formula  functional  remark  static k value
amorphous Ga₀.₃₇In₀.₃₃Zn₀.₃O₁.₃₅  ML-r2SCAN meta-GGA  a learned potential made the glass  14
amorphous Ti80Pb14Co6 oxide  ML-r2SCAN meta-GGA  a learned potential made the glass  31
amorphous La₀.₆₁Ta₀.₃₁Ba₀.₀₈O₁.₇₇  ML-r2SCAN meta-GGA  a learned potential made the glass  22
amorphous La₀.₇₁Ba₀.₁₂Zr₀.₁₂Ti₀.₀₅O₁.₅₂₅  ML-r2SCAN meta-GGA  a learned potential made the glass  24
amorphous La₀.₉₄Si₀.₀₆O₁.₅₃  ML-r2SCAN meta-GGA  a learned potential made the glass  26
amorphous Mg₂₇S₁₇Se₅₆  ML-r2SCAN meta-GGA  a learned potential made the glass  10
amorphous Si₀.₇₈Sr₀.₂₂O₁.₇₈  ML-r2SCAN meta-GGA  a learned potential made the glass  6.1
amorphous Ge62Si38 oxide  ML-r2SCAN meta-GGA  a learned potential made the glass  4.8